Surrogate-model predictions

ML-predicted r2SCAN+rVV10 run on tetragonal Ba2HfS4(001)/cubic K2PtCl6(111) interface finished: work of separation per unit area = 0.4 J m-2
ML-predicted r2SCAN+rVV10 run on P6/mmm YCu5(10-10) on I4/mcm CuAl2(110) finished: work of separation per unit area = 2.8 J m-2
ML-predicted r2SCAN+rVV10 run on Cmc21 ZrGeTe4(010) on F-43m AlAs(110) finished: work of separation per unit area = 0.3 J m-2
ML-predicted r2SCAN+rVV10 run on tetragonal Sn(100)/rhombohedral SbI3(0001) interface (remark: this method failed a lab check: work of separation) finished: work of separation per unit area = 0.3 J m-2
ML-predicted r2SCAN+rVV10 run on tetragonal CuGaSe2(110)/half-Heusler VFeSb(110) interface finished: work of separation per unit area = 2.1 J m-2
ML-predicted r2SCAN+rVV10 run on cubic PdCu3(100)/monoclinic NbSb2(20-1) interface finished: work of separation per unit area = 2.4 J m-2
ML-predicted r2SCAN+rVV10 run on Pm-3m SrMg(110) on P63/mmc Hf(10-11) finished: work of separation per unit area = 1.9 J m-2
ML-predicted r2SCAN+rVV10 run on orthorhombic V3B4(001)/hcp Er(10-10) interface finished: work of separation per unit area = 3.5 J m-2